compound, symmetry, system, functional, remark, result
MnPd8, P21/m, (001) surface, ML-RPBE, -, adsorption energy of S by RPBE -1.5 eV
MgPt5As, P4/mmm, (001) slab, an ML model of the study of adsorption in HSE06 (starting from r2SCAN's structures), -, adsorption energy of F by HSE06 0.6 eV
In4Co3O9, Pnma, -, ML-r2SCAN+U, -, electron effective mass 0.27 electron masses
SiNaBOx glass (Si:Na:B = 37:31:32), -, -, ML-r2SCAN with HSE06's shift, a learned potential made the glass; this method failed a lab check, predicted Tauc gap 6.4 eV
Hg2CdSe2S, Cmc2_1, (100) slab, ML-r2SCAN+rVV10, -, ionization energy 5.7 eV
AlTaTiOx glass (Al:Ta:Ti = 64:30:6), -, -, ML-r2SCAN+rVV10, a learned potential made the glass, formation energy -3.2 eV/atom
Y4Ni5Cd, C2/m, -, ML-DFT (r2SCAN), -, formation energy -0.3 eV per atom
Y18Al2Sn3Ge3N7, Pmmn, -, ML-DFT (r2SCAN), -, plasma frequency 1.8 eV
bilayer of Sc2Se2S, -, -, ML-r2SCAN+rVV10, this method failed a lab check, work of separation 0.29 J/m²
"Ba3Pt/a-HfO2, with 2 O/nm² at the interface", -, -, ML-DFT (r2SCAN), a learned potential made the glass, unrelaxed work of separation 2.4 J/m²
Ta3Ge, P6_3/mmc, (30-31) slab, ML-DFT (r2SCAN), -, surface energy 2.2 J/m²
LaCoPO, P2/m, -, ML-DFT (r2SCAN), -, shear modulus 57 GPa